Ti3SiC2 deposited on ZnO(0001) / ML-r²SCAN with HSE06 band edges (remark: this method failed a lab check) / n-type SBH: -0.57 eV
YB12 deposited on N-terminated diamond(111) / ML-r²SCAN with HSE06 band edges (remark: this method failed a lab check) / n-type SBH: 2.24 eV
Ta2Co deposited on Si(110) / ML-r²SCAN with HSE06 band edges (remark: this method failed a lab check) / n-type SBH: 0.50 eV
ScNi2Ga deposited on GaN(000-1) / ML-r²SCAN with HSE06 band edges (remark: this method failed a lab check) / n-type SBH: 0.38 eV
Re2P deposited on ZnSe(001) / ML-r²SCAN with HSE06 band edges (remark: this method failed a lab check) / n-type SBH: 1.37 eV
Pd2Ga on Si(111), with segregated Ir / ML-r²SCAN with HSE06 band edges (remark: this method failed a lab check) / n-type SBH: 0.64 eV
Y2Au deposited on GaN(000-1) / ML-r²SCAN with HSE06 band edges (remark: this method failed a lab check) / n-type SBH: 0.54 eV
Ni4B3 deposited on AlAs(110) / ML-r²SCAN with HSE06 band edges (remark: this method failed a lab check) / n-type SBH: 0.77 eV
Ir deposited on 6H-SiC(000-1) / ML-r²SCAN with HSE06 band edges (remark: this method failed a lab check) / n-type SBH: 0.89 eV
NbSi2 deposited on O-terminated diamond(110) / ML-r²SCAN with HSE06 band edges (remark: this method failed a lab check) / n-type SBH: 2.95 eV
LaZn4 deposited on GaSb(001) / ML-r²SCAN with HSE06 band edges (remark: this method failed a lab check) / n-type SBH: 0.18 eV
RhGe on Si(001) / ML-r²SCAN with HSE06 band edges (remark: this method failed a lab check) / n-type SBH: 0.61 eV
HfZn2 deposited on AlGaN2(0001) / ML-r²SCAN with HSE06 band edges (remark: this method failed a lab check) / n-type SBH: 0.87 eV
YB12 deposited on AlGaSb2(001) / ML-r²SCAN with HSE06 band edges (remark: this method failed a lab check) / n-type SBH: 0.46 eV
YCu5 on InP(001) / ML-r²SCAN with HSE06 band edges (remark: this method failed a lab check) / n-type SBH: 0.10 eV
MoIr deposited on 4H-SiC(000-1) / ML-r²SCAN with HSE06 band edges (remark: this method failed a lab check) / n-type SBH: 1.08 eV